# Predictions of a model fitted to DFT for materials that may not exist

monoclinic B10Gd2O12S8Sn in Pm was studied in ML-r2SCAN, where its isotopically pure average lattice thermal conductivity at 300 K (r2SCAN, BTE) equals 2.65 W/(m K). Within ML-r2SCAN with HSE06's shift, aluminum hafnium lanthanum oxynitride glass (Hf/(Al+Hf+La) = 0.26, La/(Al+Hf+La) = 0.18, N/(N+O) = 0.23) (remark: a learned potential made the glass; this method failed a lab check) is found to have a predicted Tauc gap of 4.34 eV. Within ML-HSE06, orthorhombic F4H2K in Fddd is found to have a predicted band gap Eg of 6.26 eV. orthorhombic AuCo2Te4 in C222_1 was studied in ML-r2SCAN, where its plasma energy ħω_p equals 2.26 eV. Within ML-r2SCAN+rVV10, (La$_{2}$O$_{3}$)$_{0.265}$(Ta$_{2}$O$_{5}$)$_{0.25}$(TiO$_{2}$)$_{0.379}$(WO$_{3}$)$_{0.106}$ glass (remark: a learned potential made the glass) is found to have a Young's modulus of 86 GPa. Within ML-r2SCAN, ZrNi on CdS(000-1) is found to have an interface energy per unit area of -1.04 J/m2. Mo0.49B0.33Nb0.18 glass was studied in ML-r2SCAN (remark: a learned potential made the glass; the modulus is about 15% above a fully relaxed glass's), where its Young's modulus equals 237 GPa. A (01-13)-oriented surface of trigonal Ca2HgSn3Te6 in P-3m1 was studied in ML-r2SCAN+rVV10, where its surface energy σ equals 0.39 J/m2. Within an ML model of a dielectric-dependent hybrid+SOC, the PbSn0.75Ti0.25O3–CaSnO3 heterointerface on a (001) KTa0.25Nb0.75O3 substrate (remark: this method failed a lab check) is found to have a barrier height for holes going from PbSn0.75Ti0.25O3 to CaSnO3 of 1.37 eV. Within ML-r2SCAN+rVV10, the Sb2O3 (100)/Pb (111) interface (remark: this method failed a lab check) is found to have a W_sep of 0.20 J/m2. Within ML-HSE06, Sn4PTe2Cl in C2 is found to have a predicted band gap Eg of 0.32 eV. Within ML-r2SCAN+rVV10, rhombohedral NiS (02-21) deposited on β-KBiS2 (10-14) (remark: this method failed a lab check) is found to have a W_sep of 0.70 J/m2. Within ML-r2SCAN with HSE06 band edges, the point defect Li_Mg in rhombohedral MgTe in R3m (remark: further charges may be stable) is found to have a (-1/0) level relative to the valence band maximum of 0.73 eV. Within ML-r2SCAN+rVV10, the VS2Cl2 homobilayer (remark: this method failed a lab check) is found to have a work of separation W_sep of 0.223 J/m2. Within ML-r2SCAN, TiZnGa6Ge2N9 in P6/mmm is found to have a plasma energy ħω_p of 2.48 eV. Within ML-r2SCAN, Y2CuIn3 in C2/m (remark: without LO-TO splitting) is found to have a top zone-centre optical mode of 193 cm^-1.